1. Ba₉Hf₂Ga₂Te₆S₂O₂₆ (P1̄): ML-DFT (r2SCAN) vibrational free energy F_vib at T = 200 K 34.4 meV/atom
2. Mg₅SnGa₄ (P4/mmm): ML-DFT (r2SCAN) ε2 at 5 eV excluding the intraband (Drude) term 2.29